Surrogate-model predictions for known or invented materials:

With ML-r²SCAN+rVV10, we obtain for amorphous hafnium lanthanum silicon oxynitride (La/(Hf+La+Si) = 0.06, Si/(Hf+La+Si) = 0.05, N/(N+O) = 0.5) (remark: a learned potential made the glass) a ΔE_f of -2.7 eV per atom.
With ML-r²SCAN+rVV10, we obtain for amorphous Nb₀.₅B₀.₂₆Zr₀.₁₂La₀.₁₂O₂.₀₆ (remark: a learned potential made the glass) a Young's modulus of 72 GPa.
Calculations on a (3 1 1) slab of cubic MgTiCo₂ [Fm3̄m, No. 225] with ML-DFT (r2SCAN) yield a work function of 3.7 eV.
With ML-DFT (r2SCAN), we obtain for tetragonal RhGa₃ [P4₂/mnm, No. 136] an average linear thermal expansion coefficient at room temperature of 10 ×10⁻⁶ K⁻¹.
Calculations on monolayer MoSSe (Se side down) on Hf(0001) with ML-r²SCAN+rVV10 yield an unrelaxed work of separation W_sep of 2.1 J m-2.
With ML-r²SCAN+rVV10 with HSE06 band edges, we obtain for Pmmn Ag₃Sn(100)/P4₂/mnm MnF₂(110) (remark: this method failed a lab check) an E_c − E_F at the interface of 2.4 eV.
With ML-r²SCAN+rVV10 with HSE06 band edges, we obtain for Pm3̄m TbMg(100)/Fm3̄m NiO(100) (remark: this method failed a lab check; 4f levels left out) an E_c − E_F at the interface of 2.3 eV.
Calculations on the (10-14) surface of In6Se3S2 [R-3m] with ML-DFT (r2SCAN) yield a work function of 4.2 eV.
With ML-HSE06+SOC, we obtain for the junction between Al₀.₆₂₅Ga₀.₃₇₅As₀.₆₈₇₅P₀.₃₁₂₅ and Al₀.₂₅Ga₀.₇₅As₀.₈₇₅P₀.₁₂₅ (substrate: GaAs(110)) (remark: this method failed a lab check) a band offset CBM(Al₀.₂₅Ga₀.₇₅As₀.₈₇₅P₀.₁₂₅) − CBM(Al₀.₆₂₅Ga₀.₃₇₅As₀.₆₈₇₅P₀.₃₁₂₅) of 0.0 eV.
With ML-r²SCAN+rVV10, we obtain for monoclinic Tl₂NpGeSe₄ [P2/m, No. 10] a shear modulus μ of 21 GPa.
With ML-r²SCAN+rVV10 with HSE06 band edges, we obtain for a Hf(0001) coating on BaO-terminated cubic perovskite-type BaSnO₃(001) an E_c − E_F at the interface of -0.7 eV.
Calculations on Se vacancy in RbBaVSe4 [P-3] with ML-DD-RSH-CAM (remark: further charges may be stable) yield a trap level E_t − E_v (+/0) of 2.2 eV.
With ML-DFT (r2SCAN), we obtain for Ba2MgO2F2 [I4/mmm] a valence-band hole effective mass of 1.4 mₑ.
With ML-DFT (r2SCAN), we obtain for the crystalline Bi₃Ag/a-Al₂O₃ interface (remark: a learned potential made the glass; this method failed a lab check) an EWF of 4.3 eV.
With ML-DFT (r2SCAN), we obtain for L13 Pt₃Cu a bulk modulus of 250 GPa.
With ML-DFT (PBEsol), we obtain for the (10-1) surface of FeIr4Pd3Pb4 [Pm] a work function of 4.3 eV.